Machine-learning estimates, not calculations

compound & method & remark & result \\
\hline
cubic ZrN(100) deposited on cubic La(100) & ML-estimated r2SCAN+rVV10 & - & separation work 2.07 J/m² \\
hexagonal BeO(11-20) deposited on cubic GaN(100) & ML-estimated r2SCAN+rVV10 & - & separation work 2.89 J/m² \\
hexagonal AuSn(10-10) deposited on tetragonal GeO$_{2}$(100) & ML-estimated r2SCAN+rVV10 & this method failed a lab check: work of separation & separation work 0.61 J/m² \\
cubic TiRu(110) deposited on monoclinic NbTe$_{2}$(20-1) & ML-estimated r2SCAN+rVV10 & - & separation work 2.01 J/m² \\
Ba(110) on orthorhombic perovskite-structured NaTaO$_{3}$(120) & ML-estimated r2SCAN+rVV10 & this method failed a lab check: a work of adhesion's change between two substrates & ideal work of separation (W$_{sep}$) 1.08 J/m² \\
Pm-3m ScAl3(100) on I-43m Ca4Al6O13(100) & ML-estimated r2SCAN+rVV10 & this method failed a lab check: work of separation & separation work 1.13 J/m² \\
tetragonal Mn$_{2}$Au(001) deposited on cubic SiGe(110) & ML-estimated r2SCAN+rVV10 & this method failed a lab check: work of separation & separation work 2.89 J/m² \\
orthorhombic W$_{2}$C(010) deposited on trigonal SiO$_{2}$(10-10) & ML-estimated r2SCAN+rVV10 & this method failed a lab check: work of separation & separation work 3.74 J/m² \\
orthorhombic In$_{4}$Se$_{3}$(010) deposited on cubic InP(110) & ML-estimated r2SCAN+rVV10 & - & separation work 0.5 J/m² \\
P21/m NbSe3(10-1) on P21/m Ir4Si5(001) & ML-estimated r2SCAN+rVV10 & - & separation work 0.91 J/m² \\
monoclinic Ni$_{3}$Sn$_{4}$(20-1) deposited on TiSi$_{2}$(021) (Cmcm) & ML-estimated r2SCAN+rVV10 & - & separation work 2.67 J/m² \\
hexagonal MoN(11-20) deposited on tetragonal MoO$_{2}$(100) & ML-estimated r2SCAN+rVV10 & - & separation work 2.67 J/m² \\
hexagonal Nb$_{4}$AlC$_{3}$(0001) deposited on orthorhombic SrGa$_{2}$Te$_{4}$(010) & ML-estimated r2SCAN+rVV10 & this method failed a lab check: work of separation & separation work 1.41 J/m² \\
B2 ErMg(111) deposited on orthorhombic AlGaN$_{2}$(010) [wurtzite (10-10)] & ML-estimated r2SCAN+rVV10 & this method failed a lab check: work of separation & separation work 2.82 J/m² \\
TaN(11-20) (P-62m) deposited on orthorhombic VB(001) & ML-estimated r2SCAN+rVV10 & - & separation work 3.53 J/m² \\
tetragonal Sn(101) deposited on tetragonal FePt(001) & ML-estimated r2SCAN+rVV10 & - & separation work 3.31 J/m² \\
cubic Cu$_{3}$TaS$_{4}$(100) deposited on orthorhombic Bi$_{2}$GeO$_{5}$(100) & ML-estimated r2SCAN+rVV10 & - & separation work 0.68 J/m² \\
Imm2 Cu2GeTe3(101) on P-3m1 Ge2As2Te5(0001) & ML-estimated r2SCAN+rVV10 & this method failed a lab check: work of separation & separation work 0.53 J/m² \\
tetragonal CuAlSe$_{2}$(103) deposited on orthorhombic BaPdS$_{2}$(010) & ML-estimated r2SCAN+rVV10 & - & separation work 0.64 J/m² \\
C15 ScNi$_{2}$(111) deposited on monoclinic As$_{2}$Te$_{3}$(100) & ML-estimated r2SCAN+rVV10 & this method failed a lab check: work of separation & separation work 2.71 J/m² \\
F-43m ScNiSb(110) on Pnma Ca2Si(011) & ML-estimated r2SCAN+rVV10 & - & separation work 1.48 J/m² \\
tetragonal WSi$_{2}$(001) deposited on cubic ScB$_{12}$(100) & ML-estimated r2SCAN+rVV10 & - & separation work 3.29 J/m² \\
cubic GaSb(110) deposited on rhombohedral InF$_{3}$(10-14) & ML-estimated r2SCAN+rVV10 & - & separation work 0.96 J/m² \\
Hf(0001) on FeB-structured HfSi(210) & ML-estimated r2SCAN+rVV10 & this method has passed no lab check, and failed one on pairs that react & ideal work of separation (W$_{sep}$) 3.9 J/m² \\